Estimates for ideal, clean interfaces

With estimated r2SCAN+rVV10, we obtain for P-3m1 Co2AlSi2(01-11) on C2/c Bi2Ti4O11(201) (remark: this method failed a lab check: work of separation) a work of separation of 1.36 J/m².
With estimated r2SCAN+rVV10, we obtain for Pm-3m MgAu(100) on Pbam Ru5Si3(010) a work of separation of 2.78 J/m².
With estimated r2SCAN+rVV10, we obtain for a film of Cd (0001) on HfSi (111) (FeB type) (remark: this method has passed no lab check, and failed one on pairs that react) a work of separation of 1.62 J/m².
Calculations on P-421c Pd4Se(110) on R-3m Sr3V2O8(01-12) with estimated r2SCAN+rVV10 (remark: this method failed a lab check: work of separation) yield a work of separation of 1.21 J/m².
With estimated r2SCAN+rVV10, we obtain for P-6m2 MoP(10-11) on Pm-3m ScAl3(100) a work of separation of 3.45 J/m².
With estimated r2SCAN+rVV10, we obtain for Cu(111) on YVO4(110) (zircon structure) (remark: this method failed a lab check: a work of adhesion's change between two substrates) a work of separation of 0.71 J/m².
Calculations on cubic ZnS (110) grown on Sr2Si (010) with estimated r2SCAN+rVV10 yield a work of separation of 1.23 J/m².
Calculations on YPd3 (111) grown on V3Si (111) with estimated r2SCAN+rVV10 yield a work of separation of 3.31 J/m².
Calculations on NiS (10-11) grown on ZrS2 (0001) with estimated r2SCAN+rVV10 (remark: this method failed a lab check: work of separation) yield a work of separation of 0.28 J/m².
With estimated r2SCAN+rVV10, we obtain for RbDyO2 (10-14) grown on CuAlS2 (110) a work of separation of 0.95 J/m².
With estimated r2SCAN+rVV10, we obtain for KAs (001) grown on CuNbO3 (110) a work of separation of 0.89 J/m².
Calculations on CoSi2 (110) grown on CaPtF6 (01-12) with estimated r2SCAN+rVV10 (remark: this method failed a lab check: work of separation) yield a work of separation of 1.46 J/m².
Calculations on Pm-3m NbIr3(110) on Fm-3m NaCl(110) with estimated r2SCAN+rVV10 (remark: this method failed a lab check: work of separation) yield a work of separation of 1.18 J/m².
With estimated r2SCAN+rVV10, we obtain for RbTmO2 (0001) grown on ZnAl2O4 (111) a work of separation of 1.51 J/m².
Calculations on a film of Re (0001) on LiGaO2 (010) (β-NaFeO2 type) with estimated r2SCAN+rVV10 (remark: this method failed a lab check: a work of adhesion's change between two substrates) yield a work of separation of 1.61 J/m².
Calculations on BaTiF6 (11-20) grown on SrN6 (113) with estimated r2SCAN+rVV10 yield a work of separation of 0.54 J/m².
With estimated r2SCAN+rVV10, we obtain for ZrNi3 (0001) grown on Ge2As2Te5 (0001) (remark: this method failed a lab check: work of separation) a work of separation of 1.89 J/m².
Calculations on HfB12 (111) grown on Os (10-10) with estimated r2SCAN+rVV10 yield a work of separation of 5.96 J/m².
Calculations on a film of Ba (110) on Ni2B (101) (CuAl2 type) with estimated r2SCAN+rVV10 (remark: this method has passed no lab check, and failed one on pairs that react) yield a work of separation of 2.48 J/m².
Calculations on PaIr3 (110) grown on Sn (100) with estimated r2SCAN+rVV10 yield a work of separation of 3.61 J/m².
Calculations on CoSi (110) grown on Fe3O4 (100) with estimated r2SCAN+rVV10 yield a work of separation of 2.03 J/m².
Calculations on P4/mmm MnAl(001) on Fm-3m Co2FeAl(110) with estimated r2SCAN+rVV10 yield a work of separation of 4.18 J/m².
Calculations on HoRh (110) grown on SiS2 (100) with estimated r2SCAN+rVV10 (remark: this method failed a lab check: work of separation) yield a work of separation of 1.23 J/m².
Calculations on a film of Sr (001) on BaWO4 (001) (scheelite type) with estimated r2SCAN+rVV10 (remark: this method failed a lab check: a work of adhesion's change between two substrates) yield a work of separation of 0.79 J/m².